The (10-1) facet of monoclinic Y6TeSe5 (C2/m, #12) was studied in ML-r2SCAN, where its work function equals 2.66 eV.
The (111) facet of cubic Th-Au-In compound Th8Au9In7 (F-43m, #216) was studied in ML-LDA, where its work function equals 3.93 eV.